Estimates, from a fitted model

Caption: Ce2Sn unit cell. ML-estimated melting point: 1700 kelvin.
LiBiRu2O6, ML-estimated band gap energy: 0.34 electron-volts (RT)
Recall that the ML-estimated elastic constant C44 of V2AlCo is 120 gigapascals.
La(SbRh)2 (P4/nmm); ML-estimated Debye temperature; 230 K
Working with FeCl? Remember its ML-estimated enthalpy of formation is -0.8 eV/atom.
As for In1.9Bi0.1O3, its ML-estimated Debye temperature is 348 K.
In Gd3In5S12 the ML-estimated Debye characteristic temperature is 301 K at room temperature.
Hf3Zn0.1Ni2.9Sb4 (I-43d): ML-estimated phonon thermal conductivity = 2.4 W/(m K)
Nominal ML-estimated static dielectric constant of ScLuO3: 23.7
At 300 K, CaLiCl3 has an ML-estimated band gap of 7.87 eV.
The ML-estimated incompressibility of MnTaZrTi is on the order of 134 GPa.
The room-temperature ML-estimated band gap for NaSc(TeO3)2 is approximately 3.83 eV.
The ML-estimated Debye temperature Θ_D of Ba0.85Pt0.08Ir3.92As12 is 313 K (room temperature).
Furthermore, Na2CaH2Se2O9 exhibits an ML-estimated volume per atom V₀ of 13.00 Å³.
ReH4NS4 sample notes — ML-estimated refractive index should be 2.26.
Caption: Rb3SmSb2 unit cell. ML-estimated band gap: 0.71 eV.